Output of a DFT surrogate for materials that may not exist (not first-principles results):

Q: What does ML-r2SCAN+rVV10 give for Ca11GaSb9 (Iba2)?
A: The mean electron effective mass is 1.63 m_e.

Task: estimate the ML-DFT (r2SCAN) result for Nb3Te on 4H-SiC(0001).
Answer: interface energy 1.74 J/m²

Task: estimate the ML-r2SCANh result for yttrium(III) selenite (P6_3/m) (remark: without LO-TO splitting).
Answer: highest zone-center phonon frequency 934 cm-1

Task: estimate the ML-r2SCAN+rVV10 result for amorphous 44.9ZrO2–28.1HfO2–12.4Al2O3–14.6TiO2 (mol%) (remark: a learned potential made the glass).
Answer: density 5.98 g/cm³